# Output of a DFT surrogate for real and hypothetical materials (not first-principles results)

With ML-DFT (r2SCAN), we obtain for BaPt2Ir2 (I4/mmm) a v_l of 3.9 km s⁻¹.
Calculations on SrY2AlN (P4/mmm) with ML-DFT (r2SCAN) yield a v_l of 5.8 km s⁻¹.
With ML-DFT (r2SCAN), we obtain for Hf2AlCo3 (P6_3/mmc) a v_l of 4.9 km s⁻¹.
With ML-DFT (r2SCAN), we obtain for Ag2HfS3 (C2/m) a v_l of 3.4 km s⁻¹.
With ML-DFT (r2SCAN), we obtain for Ra2PdO4 (I4/mmm) a v_l of 4.3 km s⁻¹.
Calculations on V12AuGa3 (Pmmm) with ML-DFT (r2SCAN) yield a v_l of 5.8 km s⁻¹.
Calculations on Zn4Co3NiGe4 (Pmma) with ML-DFT (r2SCAN) yield a v_l of 5.2 km s⁻¹.
Calculations on Rh4PtZn2Ga (P4/mmm) with ML-DFT (r2SCAN) yield a v_l of 5.1 km s⁻¹.
Calculations on Zn2Fe2OTe3 (P-4m2) with ML-DFT (r2SCAN) yield a v_l of 3.9 km s⁻¹.
With ML-DFT (r2SCAN), we obtain for Zr6Ti6InTePd2 (Pmmn) a v_l of 5.1 km s⁻¹.
With ML-DFT (r2SCAN), we obtain for Nd3InCu6Sn2 (P-6m2) a v_l of 4.0 km s⁻¹.
With ML-r2SCAN+rVV10, we obtain for La8GeSb3Te4 (R-3m) a v_l of 4.0 km s⁻¹.